# Machine-learning estimates

[ML-r2SCAN] Y2(CN2)3 (space group C2/c): clamped-ion permittivity ε_∞ computed with the r2SCAN functional = 4.26
[ML-r²SCAN+U] MgScAl4Fe3O12 (space group P-3m1): bulk modulus K = 185 GPa
[ML-r2SCAN] a-Al2O3–crystalline VWN2 interface, with 2 O/nm² at the interface (remark: a learned potential made the glass; this method failed a lab check): gate electrode EWF = 4.30 eV
[ML-r2SCAN] YAP (yttrium monoaluminate), (1 1 2) facet: valence band maximum below the vacuum level = 6.71 eV
[ML-HSE06] ordered Mg0.75Zn0.25Se (space group I-42m, #121) (remark: without LO-TO splitting): highest phonon wavenumber at q = 0 (without LO–TO splitting) = 302 cm^-1
[ML-r²SCAN+rVV10 with HSE06 band edges] SrRuO3 (010) [Pnma] on a BaIn2O4 (001) [Pnma] substrate (remark: this method failed a lab check): barrier height Φ_Bn = 0.63 eV
[ML-r2SCAN] Cd1 Hg2 Mg2 S5 (space group Cm, #8): bulk modulus K = 58 GPa
[ML-r²SCAN+rVV10] BAs (100) [F-43m] deposited on CdSiAs2 (101) [I-42d] (remark: this method failed a lab check): ideal work of separation = 1.33 J/m2
[ML-r2SCAN] stack with a mixed oxide of barium (75%) and tantalum (25%) between amorphous SiO2 and amorphous HfO2 (remark: a learned potential made the glass; this method failed a lab check; the HfO2 is largely crystalline): ΔV_th = -1.123 V
[an ML model of the study of a defect (r²SCAN+rVV10, against HSE06's band edges)] Ga7Te10 (space group R32), F on Te's site (remark: further charges may be stable): ΔE_f of the defect at midgap under optimal growth conditions for its formation = 1.47 eV
[ML-r²SCAN+rVV10] Zr2Si (001) [I4/mcm] deposited on P (010) [Cmce] (remark: this method failed a lab check): ideal work of separation = 2.84 J/m2
[ML-r2SCAN] SrRh3 (space group R-3m): predicted energy gap = 0.00 eV
[ML-r²SCAN+rVV10 with HSE06 band edges] SnS2 (0001) [P-3m1] on MgS (100) [Fm-3m], lattice match 2: ΔE_v (SnS2 relative to MgS) = -1.33 eV
[ML-HSE06 + spin-orbit coupling] AlGaSb (Al fraction 0.0625)–ZnCdTe (Zn fraction 0.9375) heterointerface, pseudomorphic on GaAs(001) (remark: this method failed a lab check): ΔE_c (Zn0.9375Cd0.0625Te relative to Al0.0625Ga0.9375Sb) = 0.30 eV
[ML-HSE06 + spin-orbit coupling] In0.125Al0.875As0.0625P0.9375/In0.25Ga0.75P on GaAs(001) (remark: this method failed a lab check): ΔE_v (In0.125Al0.875As0.0625P0.9375 relative to In0.25Ga0.75P) = -0.43 eV
[ML-r2SCAN] Cu4 Mn3 Zr2 (space group C2/m, #12), (1 1 2) facet: specific surface energy = 1.74 J/m2